Rough figures, taken from calculations and perturbed at random.

Modelling vacancy-assisted diffusion of substitutional indium on aluminum sites in AlN (q = -3) with approximate HSE06, one finds that the highest transition state energy for dopant hopping is 0.2 eV.
With the approximate HSE06 functional, the highest transition state energy for dopant hopping for vacancy-assisted diffusion of substitutional chlorine on fluorine sites in CaF₂ (Fm-3m, fluorite-type, q = +1) works out to 0.46 eV.
Here the highest transition state energy for dopant hopping for vacancy-assisted diffusion of substitutional sulfur on oxygen sites in HfO₂ (Pca2₁, polar orthorhombic, q = +2) is given by approximate r2SCAN as 0.02 eV.
The table lists the approximate HSE06 highest transition state energy for dopant hopping for Bi migration by the vacancy mechanism in SiC (P63mc, 4H, on Si's site, paired with a vacancy of Si, charge -2, unpaired electrons: 1) as about 2.15 eV.
For the highest transition state energy for dopant hopping for vacancy-assisted diffusion of substitutional chlorine on oxygen sites in O₄SiZr (I4₁/amd, zircon-type, q = +1) (remark: At the highest saddle the closed shell isn't the lowest electronic state), the approximate HSE06 value is 4.1 eV.
Question: For vacancy-assisted diffusion of substitutional tantalum on titanium sites in NTi, what is the highest transition state energy for dopant hopping in approximate r2SCAN? Answer: about 4.78 eV.
As for Re migration by the vacancy mechanism in Nb (Im-3m, bcc, on Nb's site, paired with a vacancy of Nb), the highest transition state energy for dopant hopping with approximate r2SCAN comes out at 2.2 eV.
The approximate HSE06 prediction for the highest transition state energy for dopant hopping of vacancy-assisted diffusion of substitutional chlorine on oxygen sites in O₃Sc₂ (Ia-3, bixbyite, q = +1) (remark: At the lowest form or the saddle a carrier is only weakly bound, and spreads over much of the supercell) is 2.00 eV.
Turning to vacancy-assisted diffusion of substitutional aluminum on zinc sites in OZn (q = -1), the approximate r2SCAN highest transition state energy for dopant hopping amounts to 1.9 eV.
Using approximate r2SCAN, we find that the highest transition state energy for dopant hopping for vacancy-assisted diffusion of substitutional nitrogen on oxygen sites in Al₂O₃ (C2/m, θ-phase, q = +1) is about 2.8 eV.
